cubic SiC₂N₄(110)/tetragonal CdZnTe₂(100) [zincblende (110)] stack; ML-r2SCAN+rVV10 with HSE06 band edges; valence-band edge of the film above that of the substrate -1.94 eV